Estimates for ideal, clean interfaces

## Cmc21 K2Se3(100) on F-43m SiC(110)
estimated r2SCAN+rVV10 results
work of separation: 1.02 J/m^2